{"compound": "RbLaO₂ (0001) on top of LaScO₃ (100)", "method": "ML-r2SCAN+rVV10", "remark": "this method failed a lab check", "work of separation [J/m^2]": 0.27}
{"compound": "cubic ZrO₂ (110) on top of HfGeTe₄ (010)", "method": "ML-r2SCAN+rVV10", "remark": "this method failed a lab check", "work of separation [J/m^2]": 0.38}
{"compound": "K₂SO₄ (100) on top of Ti₂InN (0001), fit 2", "method": "ML-r2SCAN+rVV10", "remark": "this method failed a lab check", "work of separation [J/m^2]": 0.81}
{"compound": "Ca₃WO₆ (010) on top of CuTe (001)", "method": "ML-r2SCAN+rVV10", "remark": "this method failed a lab check", "work of separation [J/m^2]": 0.35}